Surrogate-model predictions (not first-principles results):

ZnBe3Te4 [P-43m], Al on Be's site, in the growth that favours it most by ML-r2SCAN with HSE06 band edges (remark: further charges may be stable) → midgap formation energy 0.54 eV
Mg1 S2 [Pmn2₁], V(Mg) center, growth conditions giving the lowest defect formation energy by ML-r2SCAN+rVV10 with HSE06 band edges (remark: further charges may be stable) → midgap formation energy 0.59 eV
ordered Sn₀.₂₅Ge₀.₅Si₀.₂₅ [I4̄2d], Ptᵢ center by an ML model of the study of a defect (r2SCAN, against HSE06's band edges) (remark: further charges may be stable) → ΔHf of the defect at EF = E_VBM + Eg/2 in its most favorable growth limit 2.39 eV
strontium selenide [Fm3̄m], P(Se) center, growth conditions giving the lowest defect formation energy by ML-r2SCAN+rVV10 with HSE06 band edges (remark: further charges may be stable) → midgap formation energy 0.77 eV
lanthanum disulfide [Pnma], P(S) center, growth conditions giving the lowest defect formation energy by ML-r2SCAN with HSE06 band edges (remark: further charges may be stable) → midgap formation energy 1.34 eV
Br1 Mo1 Nd1 O4 [P1̄], P(O) center, growth conditions giving the lowest defect formation energy by ML-r2SCAN with HSE06 band edges (remark: further charges may be stable) → midgap formation energy 5.02 eV
ZnS [F-43m], Fe on Zn's site, in the growth that favours it most by ML-r2SCAN with HSE06 band edges (remark: further charges may be stable) → midgap formation energy 0.28 eV
Hf1 Na2 O7 Si2 [P1̄], Cr(Na) center, growth conditions giving the lowest defect formation energy by ML-r2SCAN with HSE06 band edges (remark: further charges may be stable) → midgap formation energy 1.09 eV